Na2InIrS4 in P-1, interstitial H
functional: an ML model of the study of a defect (r2SCAN+rVV10, against HSE06's band edges)
remark: further charges may be stable
formation energy of the defect with the Fermi level at mid-gap, under growth conditions that favour it: 1.78 eV

Ca2Zn3 in Cmcm, (100) surface
functional: ML-r2SCAN meta-GGA
work function φ: 2.91 eV

rhombohedral ordered Hf0.75Ti0.25Se2 in No. 166
functional: ML-r2SCAN+rVV10
E_form: -1.46 eV per atom

Pd(111)–1L-Bi2Te3 interface
functional: ML-r2SCAN+rVV10
unrelaxed work of separation W_sep: 1.86 J/m²

SrHfO3/KTa0.5Nb0.5O3 on SrTiO3(001)
functional: an ML model of a dielectric-dependent hybrid with spin–orbit coupling
remark: this method failed a lab check
conduction band offset of the second layer with respect to the first layer: -2.83 eV

SrUP2Se8 in P42/mbc, at 300 K
functional: ML-r2SCAN+rVV10
lattice thermal conductivity κ_pure of isotopically pure material: 0.98 W m-1 K-1

ScNiSb(100) grown on ZrSe2(0001)
functional: ML-r2SCAN+rVV10 with HSE06 band edges
valence band offset of the film with respect to the substrate: 0.69 eV

orthorhombic TaNiRuCo in No. 38, neutral Ru vacancy, Ru-rich
functional: ML-r2SCAN meta-GGA
formation energy E_f: 2.11 eV

orthorhombic ZrVO3 in No. 62
functional: ML-GW (G₀W₀@r2SCAN)
predicted E_gap: 1.66 eV

triclinic NaAlSi3O8 in No. 2, Si vacancy
functional: ML-r2SCAN with HSE06 band edges
remark: further charges may be stable
(0/-) acceptor level above the valence band: 2.60 eV

BaCa4Y4MgZn2 in P4/mmm
functional: ML-r2SCAN, quasi-harmonic to first order
r2SCAN-calculated average linear thermal expansivity at T = 300 K: 15.5 10⁻⁶/K

tetragonal La2Y9Sc in No. 123
functional: ML-r2SCAN meta-GGA
E_form: 0.07 eV per atom